Learned estimates of DFT results for materials that may not exist:

ML-r2SCAN meta-GGA run on amorphous Si95V5 oxide (remark: a learned potential made the glass) finished: formation energy per atom = -2.89 eV per atom
ML-r2SCAN meta-GGA run on amorphous Si86Sc10Al4 oxynitride with 37% N (remark: a learned potential made the glass) finished: formation energy per atom = -2.21 eV per atom
ML-r2SCAN meta-GGA run on amorphous Y51Mg26S23 oxide (remark: a learned potential made the glass) finished: formation energy per atom = -3.26 eV per atom
ML-r2SCAN meta-GGA run on amorphous Si₀.₉₈La₀.₀₂Ox (remark: a learned potential made the glass) finished: formation energy per atom = -2.94 eV per atom
ML-r2SCAN meta-GGA run on (Al2O3)0.685(SiO2)0.198(Y2O3)0.081(Sc2O3)0.036 glass (remark: a learned potential made the glass) finished: formation energy per atom = -3.19 eV per atom
ML-r2SCAN meta-GGA run on Si0.68Y0.32O1.503N0.225 glass (remark: a learned potential made the glass) finished: formation energy per atom = -2.92 eV per atom
ML-r2SCAN meta-GGA run on (SiO2)0.802(Al2O3)0.126(Sc2O3)0.072 glass (remark: a learned potential made the glass) finished: formation energy per atom = -3.03 eV per atom
ML-r2SCAN meta-GGA run on Si0.71In0.29O1.193N0.441 glass (remark: a learned potential made the glass) finished: formation energy per atom = -2.15 eV per atom